Machine-learning estimates, not calculations

Task: estimate the estimated r2SCAN meta-GGA result for In$_{i}$ migration in β-Ga$_2$O$_3$ (q=+1).
Answer: migration barrier 0.86 eV

Q: What does ML-r2SCAN meta-GGA give for Ar$_{i}$ migration in ordered ferroelectric Hf$_{0.5}$Zr$_{0.5}$O$_2$ (q=0)?
A: The migration barrier is 1.34 eV.

Task: estimate the estimated r2SCAN meta-GGA result for N$_{i}$ migration in monoclinic ZrO$_2$ (q=+1).
Answer: migration barrier 2.45 eV

Q: What does ML-predicted r2SCAN meta-GGA give for Ru$_{i}$ migration in wurtzite GaN (q=0)?
A: The migration barrier is 1.62 eV.

Q: What does ML-estimated HSE06 hybrid DFT give for La migration by the interstitial mechanism in BN (space group P63/mmc) (hexagonal, charge +3)?
A: The migration barrier is 0.81 eV.

Q: What does ML-r2SCAN meta-GGA give for Ni$_{i}$ migration in zinc blende ZnS (q=+2)?
A: The migration barrier is 0.72 eV.

Q: What does estimated r2SCAN meta-GGA give for diffusion of the As$_{Ag}$-V$_{Ag}$ complex in fcc Ag?
A: The migration barrier is 0.52 eV.

Q: What does ML-predicted r2SCAN meta-GGA give for Mo$_{i}$ migration in tetragonal SnO (q=+2)?
A: The migration barrier is 0.99 eV.

Q: What does ML-predicted r2SCAN meta-GGA give for N$_{i}$ migration in cuprite Cu$_2$O (q=-3)?
A: The migration barrier is 1.06 eV.

Q: What does surrogate HSE06 hybrid DFT give for Cr migration by the interstitial mechanism in SiGe (space group F-43m) (ordered zinc-blende, charge 0)?
A: The migration barrier is 0.85 eV.

Task: estimate the ML-estimated r2SCAN meta-GGA result for diffusion of the Si$_{Ga}$-V$_{Ga}$ complex in zinc blende GaSb (q=+2).
Answer: migration barrier 1.89 eV

Q: What does ML-estimated HSE06 hybrid DFT give for C$_{i}$ migration in rutile SnO$_2$ (q=0)?
A: The migration barrier is 1.88 eV.

Q: What does estimated HSE06 hybrid DFT give for W migration by the interstitial mechanism in GaP (space group F-43m) (zinc-blende, charge +1)?
A: The migration barrier is 1.23 eV.

Task: estimate the ML-r2SCAN meta-GGA result for diffusion of the Ti$_{Zn}$-V$_{Zn}$ complex in wurtzite ZnO (q=-2).
Answer: migration barrier 1.32 eV

Q: What does ML-predicted r2SCAN meta-GGA give for Se migration by the vacancy mechanism in MgO (space group Fm-3m) (rock-salt, on O's site, paired with a vacancy of O, charge +2)?
A: The migration barrier is 2.89 eV.

Q: What does ML-estimated r2SCAN meta-GGA give for N$_{i}$ migration in rhombohedral YOF (q=-1)?
A: The migration barrier is 1.48 eV.

Task: estimate the ML-predicted HSE06 hybrid DFT result for Ta$_{i}$ migration in corundum Al$_2$O$_3$ (q=+1).
Answer: migration barrier 2.69 eV

Q: What does surrogate HSE06 hybrid DFT give for diffusion of the Hf$_{Ca}$-V$_{Ca}$ complex in fluorite-type CaF$_2$ (q=-2)?
A: The migration barrier is 2.48 eV.

Q: What does ML-estimated HSE06 hybrid DFT give for Cu$_{i}$ migration in bulk 2H-MoS$_2$ (q=0)?
A: The migration barrier is 0.54 eV.

Q: What does ML-predicted r2SCAN meta-GGA give for Ca$_{i}$ migration in 4H-SiC (q=+2)?
A: The migration barrier is 2.39 eV.

Q: What does ML-HSE06 hybrid DFT give for Nb$_{i}$ migration in bulk 2H-WS$_2$ (q=+2)?
A: The migration barrier is 1.55 eV.

Q: What does ML-r2SCAN meta-GGA give for Cr$_{i}$ migration in rhombohedral LaAlO$_3$ (q=+3)?
A: The migration barrier is 1.96 eV.

Q: What does ML-estimated HSE06 hybrid DFT give for Pd migration by the interstitial mechanism in ZrSiO4 (space group I41/amd) (zircon-type, charge 0)?
A: The migration barrier is 0.13 eV.